Surrogate-model predictions (not calculations)

When KBaBO3 (C2/m) (at 300 K) is calculated with ML-r²SCAN, the lattice thermal conductivity without isotope scattering is 1.34 W/mK.
When hexagonal Cs₃W₂O₉ (P6₃/mmc) (evaluated at temperature T = 300 K) is calculated with ML-r2SCAN+U+rVV10, the lattice thermal conductivity without isotope scattering is 0.88 W/mK.
When rhombohedral Sr₃PbNiO₆ (R3̄c) (evaluated at temperature T = 300 K) is calculated with ML-r2SCAN+U, the lattice thermal conductivity without isotope scattering is 4.1 W/mK.
We ran ML-r2SCAN+rVV10 on rhombohedral As₂TeSe₂ (R3m) and found that its isotope-pure κph at T = 300 K, averaged over directions (BTE, r2SCAN) is 1.34 W/mK.